Surrogate-model predictions for materials that may not exist (not first-principles results):

When V2NbBi2AgCs2O12 (001) (P-1, No. 2) is calculated with ML-GGA-PBEsol, the surface energy per unit area is 0.2 J/m².